ML estimates for known or invented materials (not first-principles results):

MnPdSiO$_{6}$ (P$\bar{3}$1c, No. 163) by ML-r²SCAN+U (remark: without LO-TO splitting) -> maximum zone-center phonon frequency (no LO-TO splitting) 777 1/cm
Pb2PoTe (I41/amd) by ML-HSE06 -> estimated band gap E$_{g}$ 0.76 eV
ScAlV$_{2}$O$_{8}$ (P$\bar{1}$, No. 2) by ML-r²SCAN+U -> modulus of rigidity (G) 69 GPa
B$_{4}$H$_{15}$C$_{12}$N$_{3}$O$_{6}$ (C2/c, No. 15) by ML-r²SCAN+rVV10 -> estimated band gap E$_{g}$ 3.33 eV
CdGaCuTe$_{6}$As (P4mm, No. 99) by ML-QSGW -> estimated band gap E$_{g}$ 0.85 eV
amorphous Ta88Co12 oxide by ML-r²SCAN+rVV10 (remark: a learned potential made the glass) -> tensile modulus 93 GPa
La3CoGaS7 (P63) by ML-r2SCAN -> estimated band gap E$_{g}$ 0.79 eV
BaTeSe$_{2}$ (Pm, No. 6), F on the Se site (FSe) by ML-HSE06 (remark: further charges may be stable) -> (+/0) donor level above the valence band 0.78 eV
Pa$_{3}$NbBr$_{12}$O$_{4}$ (P2/c, No. 13) by ML-r2SCAN -> high-frequency relative permittivity 4.00
glassy WCoGeN (atomic ratio W:Co:Ge:N = 29:21:11:39) by ML-r2SCAN (remark: a learned potential made the glass) -> formation energy 0.04 eV atom⁻¹
Cr$_{2}$Ti$_{4}$O$_{11}$ (P$\bar{1}$, No. 2) by ML-r²SCAN+U (remark: without LO-TO splitting) -> maximum zone-center phonon frequency (no LO-TO splitting) 813 1/cm
strontium peroxide (C2/c, No. 15), H at an interstitial site (H$_\text{i}$) by ML-HSE06 (remark: further charges may be stable) -> (0/-) acceptor level above the valence band 1.36 eV